Task: estimate the ML-r2SCAN meta-GGA result for Sr3PbSn4O12 (Cmcm).
Answer: shear modulus 87 GPa

Q: What does ML-r²SCAN+rVV10 give for the (103) surface of LaPd2Bi2 (P4/nmm)?
A: The work function φ is 4.0 eV.

Task: estimate the ML-r2SCAN meta-GGA result for Ba2PdGa5 (Cmcm).
Answer: E_f -0.5 eV per atom

Q: What does ML-r²SCAN+rVV10 give for R3m NiS(11-20) on P4/mmm CuAu(101) (remark: this method failed a lab check)?
A: The separation work is 1.6 J m⁻².

Task: estimate the ML-r2SCAN meta-GGA result for SrAu5Cd(110) surface (I-4m2, #119).
Answer: r2SCAN Ead(COOH) -1.1 eV

Task: estimate the ML-PBE0 result for NaLiGe2F6 (C2/c, #15).
Answer: predicted energy band gap 6.1 eV

Task: estimate the ML-r2SCAN meta-GGA result for Mg3Ni4In (P4/mmm, #123).
Answer: predicted energy band gap 0.0 eV

Task: estimate the ML-r2SCAN meta-GGA result for La10Ti7Al4Cu8Sn14 (Cmcm, #63).
Answer: ωp 1.4 eV